ML-r2SCAN+rVV10 gives rhombohedral NaYS2 (0001) on top of cubic BaSnO3 (110) (remark: this method failed a lab check) a work of separation of 0.53 J/m2.

ML-r2SCAN+rVV10 predicts that trigonal MgBr2 (0001) on top of tetragonal Nb5Te4 (110) (remark: this method failed a lab check) has a work of separation of 0.26 J/m2.